Neural-network predictions for real and hypothetical materials

formula & space group & case & functional & remark & result \\
\hline
junction between AlGaAs (Al fraction 0.4375) and AlAsP (P fraction 0.125) on a (110) GaAs substrate & - & - & ML-HSE06 + spin-orbit coupling & this method failed a lab check & valence-band offset (Al$_{0.4375}$Ga$_{0.5625}$As minus AlAs$_{0.875}$P$_{0.125}$) 0.4 eV \\
orthorhombic Ba$_3$Zn$_2$O$_5$ & Pbcn & - & ML-r²SCAN and HSE06 & - & ε$_s$ 17 \\
hexagonal ScGaCuSiO$_5$ & P$\bar{6}$m2 & - & ML-r²SCAN+U and HSE06 & - & ε$_s$ 11 \\
monoclinic Sr$_4$Pt$_5$Cd & C2/m & - & ML-r2SCAN & - & ħω_p 3.1 eV \\
R$\bar{3}$m RbSmS$_2$ (10$\bar{1}$4) covered by P6/mmm ScB$_2$ (10$\bar{1}$1), lattice match 3 & - & - & ML-r²SCAN+rVV10 with HSE06 band edges & this method failed a lab check; 4f levels left out & Schottky barrier height for electrons 0.5 eV \\
Ru(0001) on AlF3(01−12) (rhombohedral trifluoride structure) & - & - & ML-r²SCAN+rVV10 with HSE06 band edges & - & Schottky barrier height for electrons 2.3 eV \\
non-crystalline As$_{36}$S$_{23}$Se$_{41}$ & - & - & ML-HSE06 & a learned potential made the glass & predicted bandgap without tail states 2.4 eV \\
orthorhombic BaCuF$_5$ & Imma & - & ML-r2SCAN & - & electron effective mass m* 4 mₑ \\
hexagonal BaIrAl$_9$ & P6$_3$/mmc & - & ML-r2SCAN & - & ΔH$_f$ -0.4 eV per atom \\
cubic BaGa$_2$AsPO$_7$ & Ia$\bar{3}$ & - & ML-r²SCAN+rVV10 & - & hole mass 8 mₑ \\
Ti4Nb3N8 & P4332 & - & ML-r2SCAN & - & ΔH$_f$ -1.6 eV per atom \\
trigonal NaCa$_2$Ta$_3$O$_9$ & P$\bar{3}$m1 & - & ML-r²SCAN+rVV10 & - & ΔH$_f$ -3.1 eV per atom \\
triclinic Na$_5$GeTe$_6$As$_4$P$_3$ & P1 & - & ML-r2SCAN & - & ΔH$_f$ -0.4 eV per atom \\
junction between K$_{0.5}$Na$_{0.5}$NbO$_3$ and LaAl$_{0.5}$Y$_{0.5}$O$_3$ on a (001) GdScO$_3$ substrate & - & - & an ML model of a dielectric-dependent hybrid + spin-orbit coupling & this method failed a lab check & conduction-band offset (LaAl$_{0.5}$Y$_{0.5}$O$_3$ minus K$_{0.5}$Na$_{0.5}$NbO$_3$) 3.6 eV \\
junction between In$_{0.25}$Ga$_{0.75}$As$_{0.4375}$P$_{0.5625}$ and In$_{0.875}$Al$_{0.125}$As$_{0.125}$P$_{0.875}$ on a (001) In$_{0.0625}$Ga$_{0.9375}$As substrate & - & - & ML-HSE06 + spin-orbit coupling & this method failed a lab check & valence-band offset (In$_{0.25}$Ga$_{0.75}$As$_{0.4375}$P$_{0.5625}$ minus In$_{0.875}$Al$_{0.125}$As$_{0.125}$P$_{0.875}$) 0.1 eV \\
tetragonal Ag$_2$InAlSe$_4$ & I$\bar{4}$ & N substitutional on Se (N$_{Se}$) & ML-HSE06 & further charges may be stable & acceptor level (0/-1) above E$_v$ 0.3 eV \\
orthorhombic Sr$_3$WN$_4$ & Pmn2$_1$ & C substitutional on N (C$_{N}$) & ML-HSE06 & further charges may be stable & acceptor level (0/-1) above E$_v$ 1.5 eV \\
P4/nmm NdSF(001) on R-3c LaAlO3(11-20), fit 2 & - & - & ML-r²SCAN+rVV10 with HSE06 band edges & 4f levels left out & valence-band offset (NdSF minus LaAlO$_3$) 1.3 eV \\
cubic SrTe$_2$ & Pa$\bar{3}$ & Al substitutional on Te (Al$_{Te}$) & ML-r²SCAN+rVV10 with HSE06 band edges & further charges may be stable & donor level (+1/0) above E$_v$ 0.7 eV \\
orthorhombic Ba$_2$AuSi$_2$ & Ibam & (110) facet & ML-r²SCAN+rVV10 & - & work function 2.0 eV \\
orthorhombic PbBe$_2$ZrN$_4$ & Pmn2$_1$ & (010) facet & ML-r2SCAN & - & VBM depth below vacuum 5.6 eV \\
ZrMoSi & Pnma & (112) surface & ML-LDA & - & work function 4.4 eV \\
triclinic SrBi$_6$O$_4$(VO$_4$)$_4$ & P$\bar{1}$ & (001) facet, from the bulk band edges & ML-HSE06 & - & VBM depth below vacuum 6.9 eV \\
Hf & P63/mmc & dilute Zr solute & ML-r2SCAN & - & dissolution energy from the elemental solute 0.1 eV \\